Wherever a method is named below, the value is a machine-learned estimate of what it would give, not a calculation or measurement. Some random noise has been added.

With exchange and correlation described by ML-predicted HSE06, the binding energy (drop in energy from two distant neutral defects to one neutral pair) for AlN with Br on the N sublattice sitting right next to a single Li atom replacing Al is about 6.8 eV.
In the case of a defect pair in HfZrO4 with an interstitial Hf atom next to Br on the O sublattice, the pair binding strength (energy by which the neutral pair lies below its separate neutral constituents) from ML-predicted HSE06 is -0.85 eV.
For the pairwise binding energy for P substituting for S adjacent to one Pd atom adsorbed on the sheet in monolayer MoS2 (remark: all defects neutral), the ML-predicted HSE06 value is 2.50 eV.
In this work, the pairing energy (isolated neutral defects minus neutral pair, positive if bound) for hexagonal La2O3 containing interstitial S and the In-on-La substitution as nearest neighbours at the ML-predicted HSE06 level is about 1.8 eV.
With ML-predicted HSE06, the defect binding energy (pair and separate parts all uncharged, positive means bound) for Co substituting for Zn and the Cd-on-Zn substitution on neighbouring sites in zinc-blende ZnS is 0.91 eV.
Turning to a pair of adjacent defects in monoclinic ZrO2 comprising the Fe interstitial and a single Ca atom replacing Zr, the ML-predicted HSE06 defect binding energy (pair and separate parts all uncharged, positive means bound) amounts to 5.2 eV.
With exchange and correlation described by ML-predicted HSE06, the pair binding strength (energy by which the neutral pair lies below its separate neutral constituents) for bulk hexagonal BN containing a vacancy left by a missing B atom and an extra Mn atom between lattice sites as nearest neighbours is 8.42 eV.
The binding energy (neutral pair relative to its separate neutral parts, positive if bound) for Se at a site normally held by Te as a nearest neighbour of the Cl_i defect in zinc-blende ZnTe, according to ML-predicted HSE06, is 0.56 eV.
